Machine-learning estimates, not calculations

surrogate HSE06 predicts that a complex of an Al atom occupying a C lattice site and a Mg atom occupying a Si lattice site (Al_C–Mg_Si) in 3C-SiC has a binding energy (positive if they attract) (Al_C(0) + Mg_Si(-2) → Al_C–Mg_Si(-2)) of 0.66 eV.
ML-HSE06 predicts that a complex of a S-site vacancy and Co at an interstitial site (V_S–Co_i) in 2H-MoS2 in P63/mmc, #194 has a binding energy (positive if they attract) (v_S(0) + Co_i(+1) → v_S–Co_i(+1)) of 0.6 eV.
ML-predicted HSE06 gives a complex of a W atom occupying a Zr lattice site and Be at an interstitial site (W_Zr–Be_i) in baddeleyite (ZrO2) (remark: shallow levels aren't counted) a transition level above valence band (+4/+3) of 2.63 eV.
ML-predicted HSE06 predicts that a complex of a Hf atom occupying an Al lattice site and a S atom occupying an O lattice site (Hf_Al–S_O) in α-Al2O3 has a binding energy (positive if they attract) (Hf_Al(+1) + S_O(+2) → Hf_Al–S_O(+3)) of -0.54 eV.